# Output of a DFT surrogate for possibly hypothetical materials (not calculations)

crystalline Pd3Nb/a-ZrO2 / ML-r2SCAN (remark: a learned potential made the glass) / unrelaxed work of separation: 2.74 J/m²
Zn3Y/a-SiO2 / ML-r2SCAN (remark: a learned potential made the glass) / unrelaxed work of separation: 1.48 J/m²
largely disordered Mg on amorphous SiO2 / ML-r2SCAN (remark: a learned potential made the glass) / unrelaxed work of separation: 1.42 J/m²
AlY on amorphous ZrO2 / ML-r2SCAN (remark: a learned potential made the glass) / unrelaxed work of separation: 3.49 J/m²
crystalline Ti3TaC4 on amorphous SiO2 / ML-r2SCAN (remark: a learned potential made the glass) / unrelaxed work of separation: 0.73 J/m²
crystalline PtC on amorphous ZrO2 with 2 O/nm² between them / ML-r2SCAN (remark: a learned potential made the glass) / unrelaxed work of separation: 2.79 J/m²
Mg3Ti on amorphous HfSiO4 / ML-r2SCAN (remark: a learned potential made the glass) / unrelaxed work of separation: 1.44 J/m²
Os3Re/a-SiO2 / ML-r2SCAN (remark: a learned potential made the glass) / unrelaxed work of separation: 0.96 J/m²
V3Pd/a-ZrO2 / ML-r2SCAN (remark: a learned potential made the glass) / unrelaxed work of separation: 3.07 J/m²
crystalline MoZrN2/a-SiO2 / ML-r2SCAN (remark: a learned potential made the glass) / unrelaxed work of separation: 1.37 J/m²
crystalline W3Ta/a-Al2O3, with 2 O/nm² at the interface / ML-r2SCAN (remark: a learned potential made the glass) / unrelaxed work of separation: 2.31 J/m²
crystalline MgN/a-Al2O3 / ML-r2SCAN (remark: a learned potential made the glass) / unrelaxed work of separation: 2.36 J/m²